Surrogate-model predictions

1. CuPd(110)/LaInO<sub>3</sub>(010) (orthorhombic perovskite structure) stack: ML-predicted r2SCAN+rVV10 (remark: this method failed a lab check: a work of adhesion's change between two substrates) work of separation 1.9 J/m²
2. monoclinic Pt<sub>3</sub>Si(110) on hexagonal BaAg<sub>5</sub>(11-21): ML-predicted r2SCAN+rVV10 work of separation 2.4 J/m²